{"compound": "HfPd3", "space_group": "Pmmn", "method": "ML-DFT-r2SCAN", "remark": "without LO-TO splitting", "highest optical phonon frequency at Γ [cm⁻¹]": 199}
{"compound": "Bi5As11O23", "space_group": "P1", "method": "ML-r2SCAN+rVV10", "remark": "without LO-TO splitting", "highest optical phonon frequency at Γ [cm⁻¹]": 824}
{"compound": "MgAlGeAs3", "space_group": "C222_1", "method": "ML-HSEsol", "remark": "without LO-TO splitting", "highest optical phonon frequency at Γ [cm⁻¹]": 370}
{"compound": "KNaCaTaAs3", "space_group": "R-3", "method": "ML-DFT-r2SCAN", "remark": "without LO-TO splitting", "highest optical phonon frequency at Γ [cm⁻¹]": 298}
{"compound": "ZrC3O8", "space_group": "Pc", "method": "ML-DFT-HSE06", "remark": "without LO-TO splitting", "highest optical phonon frequency at Γ [cm⁻¹]": 1773}
{"compound": "LaBiCu2O2Se2", "space_group": "P4mm", "method": "ML-DFT-r2SCAN", "remark": "without LO-TO splitting", "highest optical phonon frequency at Γ [cm⁻¹]": 430}
{"compound": "CdCrF6", "space_group": "R-3", "method": "ML-r2SCAN+U", "remark": "without LO-TO splitting", "highest optical phonon frequency at Γ [cm⁻¹]": 638}
{"compound": "C14H11NO3S", "space_group": "P-1", "method": "ML-DFT-r2SCAN", "remark": "without LO-TO splitting", "highest optical phonon frequency at Γ [cm⁻¹]": 3186}
{"compound": "CsTl4Al5Sn5O20", "space_group": "P-4", "method": "ML-DFT-HSE06", "remark": "without LO-TO splitting", "highest optical phonon frequency at Γ [cm⁻¹]": 909}
{"compound": "Ag2P2O7", "space_group": "C2/m", "method": "ML-DFT-r2SCAN", "remark": "without LO-TO splitting", "highest optical phonon frequency at Γ [cm⁻¹]": 1144}
{"compound": "NaIrTaO5", "space_group": "F-43m", "method": "ML-DFT-r2SCAN", "remark": "without LO-TO splitting", "highest optical phonon frequency at Γ [cm⁻¹]": 876}
{"compound": "LiInSn2Te6", "space_group": "Cc", "method": "ML-HSEsol", "remark": "without LO-TO splitting", "highest optical phonon frequency at Γ [cm⁻¹]": 271}
{"compound": "Ba3AlO4F", "space_group": "I4/mcm", "method": "ML-DFT-r2SCAN", "remark": "without LO-TO splitting", "highest optical phonon frequency at Γ [cm⁻¹]": 727}
{"compound": "Sr2Sn6O13", "space_group": "C2/m", "method": "ML-r2SCAN+U", "remark": "without LO-TO splitting", "highest optical phonon frequency at Γ [cm⁻¹]": 716}
{"compound": "BaIrSb2", "space_group": "P4/mmm", "method": "ML-DFT-r2SCAN", "remark": "without LO-TO splitting", "highest optical phonon frequency at Γ [cm⁻¹]": 174}
{"compound": "GdGa7Fe3Co6", "space_group": "C2/m", "method": "ML-DFT-r2SCAN", "remark": "without LO-TO splitting", "highest optical phonon frequency at Γ [cm⁻¹]": 302}
{"compound": "CsYZnSe3", "space_group": "Cmcm", "method": "ML-r2SCAN+rVV10", "remark": "without LO-TO splitting", "highest optical phonon frequency at Γ [cm⁻¹]": 241}
{"compound": "InAlCl4", "space_group": "C2/c", "method": "ML-r2SCANh", "remark": "without LO-TO splitting", "highest optical phonon frequency at Γ [cm⁻¹]": 497}
{"compound": "KBa2Nb3O10", "space_group": "P4/mmm", "method": "ML-DFT-r2SCAN", "remark": "without LO-TO splitting", "highest optical phonon frequency at Γ [cm⁻¹]": 886}
{"compound": "LiAuGe2Se6", "space_group": "Cc", "method": "ML-HSEsol", "remark": "without LO-TO splitting", "highest optical phonon frequency at Γ [cm⁻¹]": 355}
{"compound": "BaCaCu2Se2F2", "space_group": "P4mm", "method": "ML-DFT-r2SCAN", "remark": "without LO-TO splitting", "highest optical phonon frequency at Γ [cm⁻¹]": 300}
{"compound": "BaNb2ZnP2O12", "space_group": "P321", "method": "ML-r2SCANh", "remark": "without LO-TO splitting", "highest optical phonon frequency at Γ [cm⁻¹]": 1097}
{"compound": "PdSiO4", "space_group": "C2/m", "method": "ML-r2SCAN+rVV10", "remark": "without LO-TO splitting", "highest optical phonon frequency at Γ [cm⁻¹]": 812}
{"compound": "TiHgSb", "space_group": "F-43m", "method": "ML-DFT-r2SCAN", "remark": "without LO-TO splitting", "highest optical phonon frequency at Γ [cm⁻¹]": 203}
{"compound": "Rb2Sr(CO3)2", "space_group": "R-3m", "method": "ML-DFT-r2SCAN", "remark": "without LO-TO splitting", "highest optical phonon frequency at Γ [cm⁻¹]": 1431}
{"compound": "La4Ga2O9", "space_group": "P2_1/c", "method": "ML-r2SCANh", "remark": "without LO-TO splitting", "highest optical phonon frequency at Γ [cm⁻¹]": 766}
{"compound": "Sr2O(SO4)", "space_group": "C2/m", "method": "ML-DFT-r2SCAN", "remark": "without LO-TO splitting", "highest optical phonon frequency at Γ [cm⁻¹]": 1172}
{"compound": "Ti2SO3", "space_group": "C2/c", "method": "ML-DFT-r2SCAN", "remark": "without LO-TO splitting", "highest optical phonon frequency at Γ [cm⁻¹]": 745}
{"compound": "Y2GaBiSe8", "space_group": "P1", "method": "ML-DFT-r2SCAN", "remark": "without LO-TO splitting", "highest optical phonon frequency at Γ [cm⁻¹]": 274}
{"compound": "CsWO3F", "space_group": "P-6", "method": "ML-DFT-r2SCAN", "remark": "without LO-TO splitting", "highest optical phonon frequency at Γ [cm⁻¹]": 978}
{"compound": "FeZrAsO6", "space_group": "P42nm", "method": "ML-r2SCAN+U", "remark": "without LO-TO splitting", "highest optical phonon frequency at Γ [cm⁻¹]": 796}
{"compound": "LaClF5", "space_group": "P-1", "method": "ML-PBE0", "remark": "without LO-TO splitting", "highest optical phonon frequency at Γ [cm⁻¹]": 656}